To the reader: each result here is what a machine-learned model estimates the named functional would give, not a calculation or measurement. Some random noise has been added.

The short answer is that the surrogate HSE06 pair binding energy (neutral charge states, negative if unbound) for the nearest-neighbour configuration of an extra H atom between lattice sites and an extra Ag atom between lattice sites in bulk 2H-WSe2 is 0.63 eV.
Method: surrogate HSE06; property: neutral complex binding energy; structure: the 1NN complex of the Si_O substitutional defect with Sr substituting for Sn in litharge-type SnO; value: -0.16 eV.
If surrogate HSE06 is used for GaN (P63mc) with one Cr atom in an interstitial position sitting right next to the P_Ga substitutional defect, the resulting binding energy (energy released when two neutral defects form a neutral pair) is 1.4 eV.
We consider the nearest-neighbour pair of one Ag atom in an interstitial position and the O interstitial in θ-Al2O3, for which the surrogate HSE06 neutral-pair binding energy (positive when the pair is more stable than its separate neutral parts) is 2.8 eV.
Based on surrogate HSE06, the binding energy (energy released when two neutral defects form a neutral pair) for Co substituting for W in the first coordination shell of an extra H atom on the monolayer in monolayer WS2 is estimated at 2.6 eV.
Surrogate HSE06 neutral-pair binding energy (positive when the pair is more stable than its separate neutral parts) for a single In atom replacing Sc and the Ge-on-Sc substitution side by side in bixbyite Sc2O3: 0.6 eV.
The surrogate HSE06 result for the neutral-pair binding energy (positive when the pair is more stable than its separate neutral parts) of the Nb_i defect next to the Nb interstitial in SnO2 is 0.10 eV.
In the case of the nearest-neighbour pair of a single Zn adatom and the Sc adatom in monolayer MoTe2, the neutral complex binding energy from surrogate HSE06 is 1.8 eV.
System: an interstitial H atom directly beside Cd substituting for Ga in wurtzite GaN; functional: surrogate HSE06; pair binding energy (energy of the isolated neutral defects minus that of the neutral pair): 3.82 eV.
